All results below come from a machine-learned surrogate that estimates what the named method would give; none is a calculation or measurement. Some random noise has been added.

This section concerns Al3Sc(111) on 4H-type SiC(11-20) with 5.6e14 atoms/cm² of B between them (remark: not checked against measurements), whose work of separation (relaxed, with the impurity staying on whichever surface gives the lower energy) in ML-estimated r2SCAN is 2.4 J/m².
For substitutional H in the first coordination shell of the Cu interstitial in Si (remark: all defects neutral), we find the ML-estimated HSE06 defect-defect binding energy to be 2.7 eV.
Checked the ML-estimated HSE06 binding energy (cost of moving the two defects far apart, all species neutral) for one H atom in place of a host O atom and Re on the Zr sublattice on neighbouring sites in ZrO2 and got 0.1 eV.
ML-estimated r2SCAN predicts the best-site segregation energy (interface minus semiconductor interior) for P on the Ge sublattice in the interfacial region of Ca5Si3/Ge(001) (remark: an idealized interface) to be -1.6 eV.
For Ge containing interstitial Co attached to a vacancy with one Se on neighbouring lattice sites (remark: all defects neutral), the binding energy of the added interstitial at the ML-estimated HSE06 level of theory is 3.32 eV.
